{"compound": "Na12Ta2SnO13", "space_group": "P2_1", "method": "ML-r²SCAN", "polaronic electron mass [m0]": 0.9}
{"compound": "Nd3KO6", "space_group": "Pnma", "method": "ML-r²SCAN", "polaronic electron mass [m0]": 3.3}
{"compound": "matlockite-type calcium hydride bromide", "method": "ML-r²SCAN", "polaronic electron mass [m0]": 0.9}
{"compound": "La3Cr3MoW7Se25", "space_group": "P-1", "method": "ML-r²SCAN", "polaronic electron mass [m0]": 1.8}
{"compound": "Sr9Lu2Ge3Bi2O11", "space_group": "P4/mbm", "method": "ML-r²SCAN+rVV10 and r²SCAN", "polaronic electron mass [m0]": 0.9}
{"compound": "GaCrS3", "space_group": "C2/c", "method": "ML-r²SCAN+rVV10 and r²SCAN", "polaronic electron mass [m0]": 1.7}
{"compound": "BaLu2O4", "space_group": "Cmcm", "method": "ML-r²SCAN", "polaronic electron mass [m0]": 1.0}
{"compound": "LaSeCl", "space_group": "Pnma", "method": "ML-r²SCAN+rVV10 and r²SCAN", "polaronic electron mass [m0]": 0.9}
{"compound": "SrAgOF", "space_group": "P4/nmm", "method": "ML-r²SCAN", "polaronic electron mass [m0]": 0.9}
{"compound": "Sr3Mg2O5", "space_group": "Immm", "method": "ML-r²SCAN+U", "polaronic electron mass [m0]": 0.9}
{"compound": "Ge3Te2Se10", "space_group": "Pbam", "method": "ML-r²SCAN+rVV10 and r²SCAN", "polaronic electron mass [m0]": 0.5}
{"compound": "Na3AlN2", "space_group": "P2_1/c", "method": "ML-r²SCAN", "polaronic electron mass [m0]": 0.39}
{"compound": "Al2SiTe", "space_group": "I-42d", "method": "ML-r²SCAN+rVV10 and r²SCAN", "polaronic electron mass [m0]": 0.39}
{"compound": "Na2Sn(NH2)6", "space_group": "P21/c", "method": "ML-r²SCAN", "polaronic electron mass [m0]": 0.6}
{"compound": "Ac4Sb2Te3", "space_group": "C2/m", "method": "ML-r²SCAN+rVV10 and r²SCAN", "polaronic electron mass [m0]": 0.4}
{"compound": "Sr3TeS2", "space_group": "P-3m1", "method": "ML-r²SCAN+rVV10 and r²SCAN", "polaronic electron mass [m0]": 0.6}